Estimates for ideal, clean interfaces

According to ML-estimated r2SCAN+rVV10, ZrB12(111) [Fm-3m] covered by Au(111) [Fm-3m] has an ideal work of separation of 2.89 J m⁻².

According to ML-estimated r2SCAN+rVV10, Sr(111) on AlF3(01−12) (rhombohedral trifluoride structure) (remark: this method failed a lab check: a work of adhesion's change between two substrates) has an ideal work of separation of 0.9 J m⁻².

At the ML-estimated r2SCAN+rVV10 level, CuGaS2(101) [I-42d] covered by Cd(0001) [P6_3/mmc] (remark: this method failed a lab check: work of separation) shows an ideal work of separation of 0.65 J m⁻².

At the ML-estimated r2SCAN+rVV10 level, Cmcm DyCl3(010) on R-3m Cs2O(0001) shows an ideal work of separation of 0.46 J m⁻².

According to ML-estimated r2SCAN+rVV10, NiB(110) [Cmcm] covered by Ni3Si(110) [Pm-3m] has an ideal work of separation of 4.99 J m⁻².

At the ML-estimated r2SCAN+rVV10 level, Ag3Sn(001) [Pmmn] covered by TiW(110) [Fd-3m] [bcc (110)] shows an ideal work of separation of 2.94 J m⁻².

According to ML-estimated r2SCAN+rVV10, K2O(110) [Fm-3m] covered by Pd2B(010) [Pnnm] (remark: this method failed a lab check: work of separation) has an ideal work of separation of 1.62 J m⁻².

According to ML-estimated r2SCAN+rVV10, InTaO4(110) [P2/c] covered by InP(110) [F-43m] has an ideal work of separation of 0.8 J m⁻².

At the ML-estimated r2SCAN+rVV10 level, Bi2O2Se(103) [I4/mmm] covered by CsCl(110) [Pm-3m] shows an ideal work of separation of 0.43 J m⁻².

At the ML-estimated r2SCAN+rVV10 level, AlSb(110) [F-43m] covered by CaTe(100) [Fm-3m] shows an ideal work of separation of 0.26 J m⁻².

At the ML-estimated r2SCAN+rVV10 level, Ca(111) [Fm-3m] covered by NbP(101) [I4_1md] shows an ideal work of separation of 2.95 J m⁻².

According to ML-estimated r2SCAN+rVV10, Fm-3m CaTe(100) on I4/mmm Ca4Bi2O(001) has an ideal work of separation of 0.94 J m⁻².

According to ML-estimated r2SCAN+rVV10, Li(110) [Im-3m] covered by PtSn2(110) [Fm-3m] has an ideal work of separation of 1.71 J m⁻².

According to ML-estimated r2SCAN+rVV10, PbTe(111) [Fm-3m] covered by TiIr3(111) [Pm-3m] (remark: this method failed a lab check: work of separation) has an ideal work of separation of 1.8 J m⁻².

At the ML-estimated r2SCAN+rVV10 level, CaMoO4(112) [I4_1/a] covered by Sb(01-15) [R-3m] (remark: this method failed a lab check: work of separation) shows an ideal work of separation of 0.33 J m⁻².

At the ML-estimated r2SCAN+rVV10 level, LiGa(100) [Fd-3m] covered by Ir4Si5(001) [P2_1/m] shows an ideal work of separation of 2.34 J m⁻².